Surrogate-model predictions

At the ML-estimated r2SCAN+rVV10 level, the interface between Ta (110) and TaN-terminated TaN (11−21) (ε-TaN structure) (remark: this method has passed no lab check, and failed one on pairs that react) shows a work of interfacial separation per unit area of 4.29 J/m².
At the ML-estimated r2SCAN+rVV10 level, the cubic SrMnO3 (100)/orthorhombic Bi2SiO5 (100) interface shows an interface separation energy of 2.05 J/m².